a-Al2O3-HfO2-La2O3 (29.6 mol% Al2O3 and 11.3 mol% La2O3, balance HfO2) by ML-r²SCAN (remark: a learned potential made the glass) -> total dielectric constant (electronic + ionic) 15.9
NaNdS2 [P63/mmc] by ML-r2SCAN+rVV10 -> B0 47.1 GPa
Sn [R-3m], dilute Pd solute by ML-r2SCAN+rVV10 -> solution energy relative to the elemental solute -0.01 eV
junction between GaAs1−xPx (x = 0.5625) and GaP, (001) orientation, at the in-plane lattice constant of GaAs by ML-HSE06+SOC (remark: this method failed a lab check) -> VBO (first layer − the second layer) 0.12 eV
KSeF5 [Pnma] by ML-r²SCAN -> me* 2.60 m0
K2UO4 [Pbam] by ML-r²SCAN -> estimated E_gap 2.23 eV
Rb3MnO3 [P21/c] by ML-r²SCAN (remark: without LO-TO splitting) -> maximum zone-center phonon frequency (no LO-TO splitting) 610 cm^-1
Hg2H6ON2 [P21/c] by ML-r2SCAN+rVV10 -> G 8.2 GPa